| formula | space group | theory | largest principal plasma frequency [eV] |
|---|---|---|---|
| Mn1 Se2 Ti2 | R-3m, #166 | ML-r2SCAN+rVV10 | 2.81 |
| Cu1 Te3 Y4 | Cmmm, #65 | ML-r²SCAN | 2.79 |